Estimates for ideal, clean interfaces

{"compound": "PtTe2(0001) [P-3m1]/Ti2InN(0001) [P6_3/mmc]", "method": "ML-predicted r2SCAN+rVV10", "work per unit area to separate the interface into two free surfaces [J/m²]": 2.46}
{"compound": "VTc(110) [Pm-3m]/FeNi3(110) [Pm-3m]", "method": "ML-predicted r2SCAN+rVV10", "work per unit area to separate the interface into two free surfaces [J/m²]": 5.21}
{"compound": "PbTiO3(100) [Pm-3m]/PtP2(100) [Pa-3]", "method": "ML-predicted r2SCAN+rVV10", "work per unit area to separate the interface into two free surfaces [J/m²]": 1.33}
{"compound": "Cr3Si(100) [Pm-3n]/PrMg2(111) [Fd-3m]", "method": "ML-predicted r2SCAN+rVV10", "work per unit area to separate the interface into two free surfaces [J/m²]": 3.08}
{"compound": "Fm-3m PmPo(100) on I4/mmm NbGa3(101)", "method": "ML-predicted r2SCAN+rVV10", "work per unit area to separate the interface into two free surfaces [J/m²]": 1.65}
{"compound": "Ru(10-11) [P6_3/mmc]/SrGeTeO6(0001) [P312]", "method": "ML-predicted r2SCAN+rVV10", "remark": "this method failed a lab check: work of separation", "work per unit area to separate the interface into two free surfaces [J/m²]": 0.54}
{"compound": "F-43m ScPtSb(100) on Fm-3m CaO(100)", "method": "ML-predicted r2SCAN+rVV10", "work per unit area to separate the interface into two free surfaces [J/m²]": 0.68}
{"compound": "I-43d Cu15Si4(100) on I4/mmm PbF4(001)", "method": "ML-predicted r2SCAN+rVV10", "remark": "this method failed a lab check: work of separation", "work per unit area to separate the interface into two free surfaces [J/m²]": 3.35}
{"compound": "Pm(0001) [P6_3/mmc]/HfRu(110) [Pm-3m]", "method": "ML-predicted r2SCAN+rVV10", "work per unit area to separate the interface into two free surfaces [J/m²]": 3.18}
{"compound": "La(111)/polar orthorhombic hafnia-structured ZrO2(110) interface", "method": "ML-predicted r2SCAN+rVV10", "remark": "this method failed a lab check: a work of adhesion's change between two substrates", "reversible work per unit area to separate the interface into two free surfaces [J/m²]": 1.78}
{"compound": "Nb3B4(001) [Immm]/La2O3(0001) [P-3m1]", "method": "ML-predicted r2SCAN+rVV10", "remark": "this method failed a lab check: work of separation", "work per unit area to separate the interface into two free surfaces [J/m²]": 2.19}
{"compound": "Pnnm CrB4(001) on Pm-3m Ni3Si(110)", "method": "ML-predicted r2SCAN+rVV10", "work per unit area to separate the interface into two free surfaces [J/m²]": 4.83}
{"compound": "Cu3Sn(100) [Pmmn]/CaMg2Sb2(0001) [P-3m1]", "method": "ML-predicted r2SCAN+rVV10", "remark": "this method failed a lab check: work of separation", "work per unit area to separate the interface into two free surfaces [J/m²]": 0.95}
{"compound": "TaO2(100) [P4_2/mnm]/Ca4Bi2O(001) [I4/mmm]", "method": "ML-predicted r2SCAN+rVV10", "remark": "this method failed a lab check: work of separation", "work per unit area to separate the interface into two free surfaces [J/m²]": 0.93}
{"compound": "I41/amd Sn(110) on P4/mmm Ba2Nb5O9(001)", "method": "ML-predicted r2SCAN+rVV10", "work per unit area to separate the interface into two free surfaces [J/m²]": 1.05}
{"compound": "NbSi2(0001) [P6_222]/TaIr3(111) [Pm-3m]", "method": "ML-predicted r2SCAN+rVV10", "work per unit area to separate the interface into two free surfaces [J/m²]": 5.2}